Ta2Ni(211) grown on cubic CuI(110)
functional: ML-r²SCAN+rVV10
remark: this method failed a lab check
work per unit area to separate the interface into two free surfaces: 1.98 J m⁻²